Compound	Space group	Case	Functional	Remark	Result
ZnO/In0.1875Al0.5Ga0.3125N on Al0.1875Ga0.8125N(10−10)	-	-	ML-HSE06+SOC	this method failed a lab check	CBO (In0.1875Al0.5Ga0.3125N − ZnO) 0.4 eV
GaMnSi2	I4/mmm, no. 139	(001) face	ML-DFT (r2SCAN)	-	WF 4.5 eV
barium tin oxide Ba3SnO5	Amm2, no. 38	(101) face	ML-DFT (r2SCAN)	-	specific surface energy 0.7 J/m^2
glassy Ge13In6Se57Te24	-	-	ML-r2SCAN+rVV10	a learned potential made the glass	energy of formation -0.1 eV/atom
amorphous Si95H5 at 2.286 g/cm³	-	-	ML-r2SCAN+rVV10	a learned potential made the glass	energy of formation 0.3 eV/atom
Sc3BSe6	C2/m	-	ML-hybrid DFT (HSE06)	-	high-frequency dielectric constant 7.6
Ag5Li5S3Se2	R-3m, no. 166	-	ML-r2SCAN+rVV10	-	average linear thermal expansivity at T = 300 K 25 ×10⁻⁶ K⁻¹
Sn(100) on LaOBr(001) (matlockite structure)	-	-	ML-r2SCAN+rVV10 with HSE06 band edges	-	n-type SBH 1.5 eV
strontium zirconium titanium oxide Sr3ZrTi2O9	P4/nmm, no. 129	-	ML-DFT (r2SCAN)	-	G 107 GPa
Fe2ScAlO6	P21/c	-	ML-hybrid DFT (HSE06)	-	low-frequency dielectric constant 21
glassy Al0.49Si0.4P0.11O1.81	-	-	ML-r2SCAN+rVV10	a learned potential made the glass	density ρ 2.5 g cm⁻³
AuGa/BeTe(001)	-	-	ML-r2SCAN with HSE06 band edges	this method failed a lab check	n-type SBH 1.7 eV
K(110) on top of MoN(10−11) (δ-MoN type)	-	-	ML-r2SCAN+rVV10	this method failed a lab check	interface separation energy 1.1 J/m^2
yttrium indium germanide Y2In5Ge	Pmmm, no. 47	(111) face	ML-DFT-PBEsol	-	WF 3.9 eV
lithium thallium cadmium fluoride LiTlCdF6	P4_2nm, no. 102	-	ML-DFT (r2SCAN)	-	m_h* 2.7 m_0
ScNi2In2 intermetallic	P-3m1, no. 164	-	ML-r2SCAN+rVV10	-	predicted band-gap energy 0.0 eV
potassium nickel selenide K2Ni3Se4	Fddd, no. 70	-	ML-DFT (r2SCAN)	-	low-frequency dielectric constant 11
Al3GeNi2Pt2Zn3	P-6m2, no. 187	-	ML-DFT (r2SCAN)	-	formation energy from the elements -0.5 eV/atom
NbTiAl intermetallic	Imma, no. 74	-	ML-DFT (r2SCAN)	-	plasma frequency 2.7 eV
sodium radium neptunium oxide NaRa2NpO6	Fm-3m, no. 225	-	ML-hybrid DFT (HSE06)	-	predicted band-gap energy 3.1 eV
neodymium molybdenum oxide Nd2Mo2O7	I4_1/a, no. 88	-	ML-r2SCAN+U and HSE06	-	low-frequency dielectric constant 26
Au(111) on top of SrO(110) (rock salt type)	-	-	ML-r2SCAN+rVV10 with HSE06 band edges	-	n-type SBH 2.5 eV
potassium boride KB2	P6/mmm, no. 191	neutral point defect V_K, K-rich limit	ML-DFT (r2SCAN)	-	energy of formation 0.9 eV
F9N2Rb3	P321, no. 150	(0001) face, from the bulk band edges	ML-hybrid DFT (HSE06)	-	E_vac − E_VBM 7.6 eV
glassy Ge16Sb37Se47	-	-	ML-DFT (r2SCAN)	a learned potential made the glass	static relative permittivity 25
Ge3Nb4Tb6WZn22	R3m, no. 160	-	ML-DFT (r2SCAN)	-	electrical resistivity at 300 K 78 micro-ohm cm
Si0.90625Ge0.09375/Hg0.5Zn0.5S0.9375Se0.0625, (001) orientation, at the in-plane lattice constant of Ge	-	-	ML-HSE06+SOC	this method failed a lab check	VBO (Si0.90625Ge0.09375 − Hg0.5Zn0.5S0.9375Se0.0625) 0.8 eV
NASICON-type AgO12P3Ti2	-	(10-14) face	ML-DFT (r2SCAN)	-	specific surface energy 0.8 J/m^2
lead tin fluoride Pb2SnF8	C2/m, no. 12	-	ML-DFT (r2SCAN)	-	m_e* 1.0 m_0
YIr2Zn4 intermetallic	R-3m, no. 166	(01-18) face	ML-DFT (r2SCAN)	-	WF 4.0 eV
melt-quenched amorphous Co71Ge4P25	-	-	ML-DFT (r2SCAN)	a learned potential made the glass	density ρ 7.9 g cm⁻³
amorphous Si85Sc10Al5 oxynitride with 14% N	-	-	ML-DFT (r2SCAN)	a learned potential made the glass	ΔE_f -2.7 eV/atom